Surrogate-model predictions

## P4/mbm Ta3B2(111) on P-6m2 LiPd(10-10)
estimated r2SCAN+rVV10 results
ideal work of separation: 3.61 J/m^2

## Im-3m Mo(100) on Pbam Ru5Si3(010)
estimated r2SCAN+rVV10 results
ideal work of separation: 5.12 J/m^2

## cubic NbC (100)/cubic CoSi (100) junction
estimated r2SCAN+rVV10 results
ideal work of separation: 2.85 J/m^2

## tetragonal SnO (001)/tetragonal Ba$_{2}$OTe (001) junction
estimated r2SCAN+rVV10 results
ideal work of separation: 0.29 J/m^2

## rhombohedral NaInS$_{2}$ (10$\bar{1}$1)/tetragonal Bi$_{2}$O$_{2}$Se (101) junction
estimated r2SCAN+rVV10 results
ideal work of separation: 0.63 J/m^2

## tetragonal Sn (110)/bcc Li (110) junction
estimated r2SCAN+rVV10 results
ideal work of separation: 1.66 J/m^2

## half-Heusler VFeSb (110)/rhombohedral Al$_{2}$O$_{3}$ (0001) junction
estimated r2SCAN+rVV10 results
ideal work of separation: 1.1 J/m^2

## cubic Fe (110)/orthorhombic Ag$_{3}$Sn (100) junction
estimated r2SCAN+rVV10 results
ideal work of separation: 2.78 J/m^2